Estimates from a network trained on simulations for real and hypothetical materials (not first-principles results).

Mg₂Sb₂Bi (space group No. 11) was studied in ML-r2SCAN+rVV10, where its minimum plasma energy ħω_p equals 2.03 eV. Within ML-r2SCAN meta-GGA, Ca₄InGa₃Sn₃Ge₂ (space group No. 160) is found to have a minimum plasma energy ħω_p of 1.27 eV. Within ML-r2SCAN meta-GGA, NiRuB4 (space group P-6m2) is found to have a minimum plasma energy ħω_p of 3.36 eV. Ca₂PdPt₃Si₄ (space group No. 115) was studied in ML-r2SCAN meta-GGA, where its minimum plasma energy ħω_p equals 2.68 eV. BaPtPdSb₂ (space group No. 129) was studied in ML-r2SCAN+rVV10, where its minimum plasma energy ħω_p equals 2.55 eV. Sc₄Co₃Si₅Ni₃Ge₄ (space group No. 166) was studied in ML-r2SCAN meta-GGA, where its minimum plasma energy ħω_p equals 2.03 eV. Within ML-r2SCAN meta-GGA, Lu₃Co₅Ni₄Te₁₂Pd₂ (space group No. 156) is found to have a minimum plasma energy ħω_p of 0.98 eV. Within ML-r2SCAN meta-GGA, Nb₂Rh₄SnSb₃ (space group No. 115) is found to have a minimum plasma energy ħω_p of 1.73 eV. Within ML-r2SCAN meta-GGA, Sr₂Ca₄MgGa₂ (space group No. 81) is found to have a minimum plasma energy ħω_p of 1.58 eV. Within ML-r2SCAN meta-GGA, TaRuGa (space group P4/nbm) is found to have a minimum plasma energy ħω_p of 1.55 eV. Co₉Sb₃Se₁₆ (space group No. 10) was studied in ML-r2SCAN+rVV10, where its minimum plasma energy ħω_p equals 0.98 eV. Sr2CoSn10 (space group Pbam) was studied in ML-r2SCAN meta-GGA, where its minimum plasma energy ħω_p equals 2.41 eV. LaPt₃Bi₂ (space group No. 191) was studied in ML-r2SCAN meta-GGA, where its minimum plasma energy ħω_p equals 3.56 eV. MgAuIn₂ (space group No. 63) was studied in ML-r2SCAN meta-GGA, where its minimum plasma energy ħω_p equals 5.12 eV. PrAu₂Al₂ (space group No. 129) was studied in ML-r2SCAN meta-GGA, where its minimum plasma energy ħω_p equals 4.06 eV. Within ML-r2SCAN meta-GGA, Pt₂CrZn₄ (space group No. 74) is found to have a minimum plasma energy ħω_p of 2.81 eV. Within ML-r2SCAN meta-GGA, DyScHfRu₃ (space group No. 99) is found to have a minimum plasma energy ħω_p of 5.68 eV. Ba2Pt2Zn (space group C2/c) was studied in ML-r2SCAN meta-GGA, where its minimum plasma energy ħω_p equals 2.02 eV. Within ML-r2SCAN meta-GGA, Ca₃Hf₄Nb₃Zn₄ (space group No. 164) is found to have a minimum plasma energy ħω_p of 1.40 eV. Within ML-r2SCAN meta-GGA, La₂Ge₄PdSi₃ (space group No. 115) is found to have a minimum plasma energy ħω_p of 2.19 eV. Within ML-r2SCAN meta-GGA, La₂YIr₉ (space group No. 157) is found to have a minimum plasma energy ħω_p of 2.42 eV. Within ML-r2SCAN meta-GGA, Ca₅B₃Os₆Pd₄W₂ (space group No. 25) is found to have a minimum plasma energy ħω_p of 1.67 eV. Within ML-r2SCAN meta-GGA, Mg3Pt2Sn2 (space group P63/mmc) is found to have a minimum plasma energy ħω_p of 3.70 eV. Within ML-r2SCAN meta-GGA, SrTcO₂N (space group No. 51) is found to have a minimum plasma energy ħω_p of 1.31 eV. TiTa₃N₆ (space group No. 146) was studied in ML-r2SCAN meta-GGA, where its minimum plasma energy ħω_p equals 2.21 eV. Nb5AlSb2 (space group I4/mcm) was studied in ML-r2SCAN meta-GGA, where its minimum plasma energy ħω_p equals 2.86 eV. Within ML-r2SCAN meta-GGA, Ti₂Mo₂NbB₆ (space group No. 65) is found to have a minimum plasma energy ħω_p of 3.54 eV. Nb4Ac3 (space group R3) was studied in ML-r2SCAN meta-GGA, where its minimum plasma energy ħω_p equals 2.07 eV. Ra₄SnBi (space group No. 123) was studied in ML-r2SCAN meta-GGA, where its minimum plasma energy ħω_p equals 1.13 eV. Within ML-r2SCAN meta-GGA, Mn₃Ti (space group No. 44) is found to have a minimum plasma energy ħω_p of 1.47 eV. Within ML-r2SCAN meta-GGA, La₂Pt₆Mg (space group No. 164) is found to have a minimum plasma energy ħω_p of 3.00 eV. Within ML-r2SCAN meta-GGA, Sr₂Au₄Zn₂Ga (space group No. 139) is found to have a minimum plasma energy ħω_p of 5.41 eV.